# Surrogate-model predictions for materials that may not exist

When the (107) face of Co2Be in I4/mmm, no. 139 is calculated with ML-r2SCAN meta-GGA, the work function φ is 4.7 eV.
We ran ML-HSE06 hybrid DFT on CuMnRuO6 in P42nm and found that its predicted bandgap energy is 0.8 eV.